Rough figures, taken from calculations and perturbed at random.

For reference, the approximate hybrid DFT (HSE06) binding energy for neutral defects (> 0 is attractive) for Y replacing Hf adjacent to La replacing Hf in monoclinic hafnium oxide (#14) (remark: the host may rearrange around La_Hf–Y_Hf(0)) is 0.8 eV.
Estimated binding energy for neutral defects (> 0 is attractive) for In on Ga's site next to Ti on Ga's site in beta-Ga2O3 (C2/m) (approximate hybrid DFT (HSE06)): about 0.3 eV.
The binding energy for neutral defects (> 0 is attractive) for Hf replacing Al adjacent to Ga replacing Al in aluminum nitride, according to approximate hybrid DFT (HSE06), is -0.4 eV.
For N replacing O adjacent to Cl replacing O in beta-gallium oxide (#12), approximate hybrid DFT (HSE06) gives the binding energy for neutral defects (> 0 is attractive) as 2.7 eV.
The approximate hybrid DFT (HSE06) result for the binding energy for neutral defects (> 0 is attractive) of substitutional P adjacent to substitutional As in diamond (carbon) (remark: As_C–P_C(0) has rearranged away from the named sites; the host may rearrange around As_C–P_C(0)) is about 1.7 eV.
We report the approximate hybrid DFT (HSE06) binding energy for neutral defects (> 0 is attractive) for a Ga vacancy defect adjacent to Sn replacing Ga in gallium arsenide (remark: Sn_Ga–v_Ga can rearrange into a lower defect; v_Ga can rearrange into a lower defect) as 1.5 eV.
For reference, the approximate hybrid DFT (HSE06) binding energy for neutral defects (> 0 is attractive) for an O interstitial adjacent to Mo replacing In in bixbyite indium oxide is 2.75 eV.
For N replacing O adjacent to C replacing O in hafnium oxide (#29), the binding energy for neutral defects (> 0 is attractive) at the approximate hybrid DFT (HSE06) level of theory is 2.94 eV.
For W replacing Hf adjacent to C replacing O in m-hafnium oxide (remark: C_O–W_Hf can rearrange into a lower defect), the approximate hybrid DFT (HSE06) binding energy for neutral defects (> 0 is attractive) is 3.66 eV.
Going by approximate hybrid DFT (HSE06), the binding energy for neutral defects (> 0 is attractive) for an Al-vacancy complex in silicon should be 1.60 eV.
Modelling C on As's site next to S on As's site in zinc-blende GaAs (F-43m) with approximate hybrid DFT (HSE06), one finds that the binding energy for neutral defects (> 0 is attractive) is 1.3 eV.
